Formula	Space group	System	Functional	Remark	ε(+/0) − Ev [eV]
CaCrSb	P4/nmm	Cr_{Sb} defect	ML-r2SCAN with HSE06 band edges	further charges may be stable	0.2